InBr2Cl (space group C2, monoclinic) | ML-r²SCAN+rVV10 | bandgap calculated with spin–orbit coupling (SOC): 3.22 eV